The numbers that follow are not calculations or measurements: all are machine-learned estimates of what the specified method would give. Some random noise has been added.

Turning to Cr(110) on WB(112) with Cr at a dose of 7.8e14 cm^-2 trapped beneath the film (remark: this method has passed no lab check, and failed one on pairs that react), the ML-estimated r2SCAN+rVV10 relaxed separation energy per unit area amounts to 3.33 J m⁻².
Here the interfacial work of separation (both surfaces relaxed, impurity retained by the one that binds it more strongly) for the Os(0001)/rutile-structured GeO2(110) interface after the addition of S impurities at 8.4e14 cm⁻² (remark: not checked against measurements) is given by ML-estimated r²SCAN as about 0.0 J m⁻².
The short answer is that the ML-estimated r2SCAN+rVV10 relaxed separation work for Pt(111) deposited over 0.69 ML of S on ZnO(11-20) (remark: this method failed a lab check: a work of adhesion's change between two substrates) is about 0.3 J m⁻².
The ML-estimated r²SCAN data give the relaxed work of separation for Ag(111) on LaGaO3(010) with 1.2e15 H atoms per square centimetre trapped beneath the film (remark: not checked against measurements) as 0.40 J m⁻².
For the CuAu(101)-on-C49-structured TiSi2(010) interface carrying a sheet density of 1.1e15 S atoms per cm² (remark: not checked against measurements), the separation energy per unit area (after relaxation, impurity kept on the side that minimizes the energy) at the ML-estimated r²SCAN level of theory is 0.4 J m⁻².
Within the ML-estimated r²SCAN approximation, the separation energy per unit area (after relaxation, impurity kept on the side that minimizes the energy) for the Sn(100)-on-CoSi2(111) interface carrying 9.8e14 N atoms per square centimetre (remark: not checked against measurements) takes the value 1.2 J m⁻².
For the Ag(111)-on-ZrO2-terminated BaZrO3(001) interface carrying S impurities at 1.1e15 cm⁻² (remark: this method failed a lab check: a work of adhesion's change between two substrates), we find the ML-estimated r2SCAN+rVV10 relaxed separation energy per unit area to be about 0.9 J m⁻².
In the case of the Bi(0001)/ThO2(111) interface after the addition of 9.0 atoms of O per square nanometre (remark: not checked against measurements), the relaxed work of separation (cost per unit area of detaching the film, with the impurity on the more favourable face) from ML-estimated r²SCAN is about 0.5 J m⁻².
Property: film-substrate work of separation (including relaxation, with the impurity remaining on the surface where it is more stable); system: TiAl(101) bonded to polar orthorhombic hafnia-structured ZrO2(210) with 0.44 ML of Cl in between (remark: not checked against measurements); ML-estimated r²SCAN value: about 0.05 J m⁻².
The work of separation (relaxed, with the impurity staying on whichever surface gives the lower energy) obtained with ML-estimated r²SCAN for the Tl(0001)-on-Mo2C(110) interface carrying 14.2 Cr atoms per square nanometre (remark: not checked against measurements) is 1.9 J m⁻².
With ML-estimated r2SCAN+rVV10, the relaxed work of separation (cost per unit area of detaching the film, with the impurity on the more favourable face) for the Mo(110)-on-NbC(001) interface carrying an amount of F equivalent to 0.14 ML (remark: this method has passed no lab check, and failed one on pairs that react) is 2.41 J m⁻².
Using ML-estimated r2SCAN+rVV10, we find that the work of separation for the interface between Ni(111) and tetragonal zirconia-structured ZrO2(101) containing 0.56 ML of N (remark: this method failed a lab check: a work of adhesion's change between two substrates) is 1.2 J m⁻².
ML-estimated r2SCAN+rVV10 relaxed work of adhesion for Au(111) deposited over 10.8 atoms of S per square nanometre on B-terminated TiB2(0001) (remark: this method has passed no lab check, and failed one on pairs that react): 0.7 J m⁻².
For the Sb(0001)/TiSi(210) boundary decorated with a sheet density of 2.7e14 Ti atoms per cm² (remark: this method has passed no lab check, and failed one on pairs that react), the impurity-modified work of separation at the ML-estimated r2SCAN+rVV10 level of theory is 1.4 J m⁻².
In the ML-estimated r²SCAN description of Cu(111)/LiTaO3(10-10) with Cl at an areal density of 2.8 nm^-2 between film and substrate (remark: not checked against measurements), the relaxed interfacial work of separation is 0.2 J m⁻².
We consider the W(110)-on-CaZrO3(001) interface carrying 6.5e14 S atoms per square centimetre (remark: not checked against measurements), for which the ML-estimated r²SCAN separation energy per unit area (after relaxation, impurity kept on the side that minimizes the energy) is 0.13 J m⁻².
Method: ML-estimated r2SCAN+rVV10; property: separation energy per unit area (after relaxation, impurity kept on the side that minimizes the energy); structure: Os(0001) bonded to MoN(0001) with S at a dose of 9.4e14 cm^-2 in between (remark: this method has passed no lab check, and failed one on pairs that react); value: 1.60 J m⁻².
